Estimates from a network trained on simulations for possibly hypothetical materials (not calculations):

ML-HSE06+SOC predicts that In0.8125Ga0.1875As0.5625P0.4375/In0.125Al0.5625Ga0.3125As0.3125Sb0.6875 on InP(110) (remark: this method failed a lab check) has a valence band offset of In₀.₈₁₂₅Ga₀.₁₈₇₅As₀.₅₆₂₅P₀.₄₃₇₅ with respect to In₀.₁₂₅Al₀.₅₆₂₅Ga₀.₃₁₂₅As₀.₃₁₂₅Sb₀.₆₈₇₅ of -0.6 eV.
ML-r2SCAN gives Mo3N on amorphous HfSiO4 (remark: a learned potential made the glass) a work of separation W_sep without relaxation of 1.5 J/m^2.
ML-r2SCAN predicts that HfZrSn6Se12O4 (P21) (remark: without LO-TO splitting) has a highest-frequency Γ mode without LO–TO splitting of 700 cm⁻¹.
ML-r2SCAN gives the interface between NiSi₂ and AlGaSb₂(001) an interface energy of 0.8 J/m^2.
ML-r2SCAN predicts that the cubic elpasolite Rb₂NaHoF₆ (1 0 0) surface (remark: 4f levels left out) has an ionization potential (IP) of 7.1 eV.
ML-r2SCAN+rVV10 predicts that TiP₂Se₆ (Pnma) has an average electron effective mass of 2.4 m0.
ML-RPBE gives the CrCa₂ (1 1 1) surface (Pa3̄) a ΔE_ads(CH₃) at the RPBE level of 0.3 eV.
ML-HSE06 gives I2Ta2O5S2 (I4/mmm) a predicted energy band gap of 1.2 eV.
ML-HSE06 gives HfVO4F (C2/m) a predicted energy band gap of 4.5 eV.
an ML model of a dielectric-dependent hybrid+SOC predicts that β-Al₀.₂₅In₀.₅Ga₁.₂₅O₃/β-In₀.₅Ga₁.₅O₃ (substrate: β-Al₀.₅Ga₁.₅O₃(2̄01)) (remark: this method failed a lab check) has a conduction band offset of β-In₀.₅Ga₁.₅O₃ with respect to β-Al₀.₂₅In₀.₅Ga₁.₂₅O₃ of -0.1 eV.
ML-r2SCAN+rVV10 gives CaTiO₃(001) grown on MoO₃(100) (remark: this method failed a lab check) a work of separation W_sep of 0.4 J/m^2.
ML-HSE06 with spin-orbit coupling predicts that SrMgCdP2 (P21/c) has a predicted energy band gap of 1.8 eV.